ZrGeSe3S (Cmc2_1, orthorhombic) was studied in ML-r2SCAN+SOC, where its conduction spin splitting equals 0.3 meV.
Within ML-r2SCAN meta-GGA, MnFeAlTe4 (P4122) is found to have a log moment slope with log volume of 0.37.